Compound	Symmetry	System	Method	Remark	Result
rhombohedral BiTeV2O6	R3	-	ML-r²SCAN+U and HSE06	-	electronic part of the relative permittivity (εel) 6.05
monoclinic CuTi2Se2(VSe4)2	P2_1/c	(10-2) facet, from the bulk band edges	ML-r2SCAN meta-GGA	-	ionization potential (IP) 5.37 eV
NaLiBr2	I-42d	-	ML-HSE06 hybrid DFT	-	electronic part of the relative permittivity (εel) 2.51
triclinic Fe9O10	P-1	O(i) diffusion, ion charge: 2, path: the easiest	ML-r²SCAN+U on a learned potential's paths	-	migration energy 0.83 eV
Cs2K3Be3Al5Pb2O15	Cc	-	ML-r2SCAN meta-GGA	-	εs 10.6
Fe–Co–P metallic glass (54 at.% Fe, 21 at.% Co and 25 at.% P)	-	-	ML-r2SCAN meta-GGA	a learned potential made the glass	ΔE_form -0.17 eV per atom
β-Al0.25In0.25Ga1.5O3/β-Ga1.5Al0.5O3 heterojunction, (001) orientation, at the in-plane lattice constant of β-Al0.5In0.25Ga1.25O3	-	-	an ML model of a dielectric-dependent hybrid with spin–orbit coupling	this method failed a lab check	band offset CBM(β-Al0.5Ga1.5O3) − CBM(β-Al0.25In0.25Ga1.5O3) 0.34 eV
Ga0.5Al0.5As/GaP0.1875As0.8125 heterojunction, (001) orientation, at the in-plane lattice constant of GaAs	-	-	ML-HSE06 with spin–orbit coupling	this method failed a lab check	band offset VBM(Al0.5Ga0.5As) − VBM(GaAs0.8125P0.1875) -0.24 eV
monoclinic NaMnCuSi2	C2	-	ML-r2SCAN meta-GGA	without LO-TO splitting	top zone-centre optical mode 415 cm^-1
a-GaInAlZnOx (Ga:In:Al:Zn = 52:22:14:12)	-	-	ML-r2SCAN meta-GGA	a learned potential made the glass	static dielectric constant 12.1
WIr/a-SiO2 stack	-	-	ML-r2SCAN meta-GGA	a learned potential made the glass	work of separation W_sep without relaxation 1.20 J/m^2
Zr5Ge3/Si (111) stack, with interfacial B	-	-	ML-r²SCAN with HSE06 band edges	this method failed a lab check	Schottky barrier Φn 0.39 eV
monoclinic HfSnMoTe6	C2/m	-	ML-r²SCAN+rVV10	-	formation energy from the elements -0.43 eV per atom
tetragonal Sc5MgIr4	P4/mmm	-	ML-r2SCAN meta-GGA	-	Drude plasma energy ħΩ_p 3.23 eV
a-ZrTiLaOx (Zr:Ti:La = 61:21:18)	-	-	ML-r2SCAN meta-GGA	a learned potential made the glass	static dielectric constant 24.7
rhombohedral La3YO6	R-3	lithium interstitial defect	an ML model of the study of a defect (r²SCAN, against HSE06's band edges)	further charges may be stable	defect formation energy E_f (EF at midgap, most favorable chemical potentials) -0.90 eV
Si covered by a-Al2Sn2O7	-	-	ML-r²SCAN with hybrid band edges, after melting in r²SCAN	this method failed a lab check	band offset CBM(Al2Sn2O7) − CBM(Si) -0.55 eV
Tl8Hg3I5Br4	P4/nmm	-	ML-HSE06 hybrid DFT	-	predicted bandgap energy 0.73 eV
amorphous Ge56Se41Te3	-	-	ML-r²SCAN with HSE06's shift	a learned potential made the glass; this method failed a lab check	predicted optical band gap Eg from the Tauc plot 0.61 eV
IrLa/a-Al2O3 stack	-	-	ML-r2SCAN meta-GGA	a learned potential made the glass	work of separation W_sep without relaxation 2.25 J/m^2
orthorhombic MgZn2Cl6	I2_12_12_1	-	ML-GW (G0W0 from r²SCAN)	-	predicted bandgap energy 7.40 eV
SnBrCo	Imma	(011) surface	ML-r2SCAN meta-GGA	-	E_surf 0.22 J/m^2
BaCO3	R-3c	-	ML-HSE06 hybrid DFT	-	electronic part of the relative permittivity (εel) 2.63
trigonal NaZnGaF6	P-31c	-	ML-HSE06 hybrid DFT	-	electronic part of the relative permittivity (εel) 1.99